Crystal	Method	Remark	Work of separation [J/m²]
CuAu(101)/thortveitite-type Y2Si2O7(110)	ML-r²SCAN+rVV10	this method failed a lab check	0.8
Al3Sc(111)/tungsten carbide-type MoC(10−10)	ML-r²SCAN+rVV10	this method failed a lab check	3.9
Fe(110)/rock salt-type VN(001)	ML-r²SCAN+rVV10	this method failed a lab check	2.7
TiN(001)/ζ-Fe2N-type Mo2C(110)	ML-r²SCAN+rVV10	this method failed a lab check	2.9
NiAl(110)/thortveitite-type Y2Si2O7(110)	ML-r²SCAN+rVV10	this method failed a lab check	1.0
In(101)/rutile-type SnO2(110)	ML-r²SCAN+rVV10	this method failed a lab check	1.3
Ce(001) on TaB(111) (CrB structure)	ML-r²SCAN+rVV10	this method failed a lab check	3.4
Cu3Au(111)/monoclinic tungsten trioxide-type WO3(010)	ML-r²SCAN+rVV10	this method failed a lab check	0.7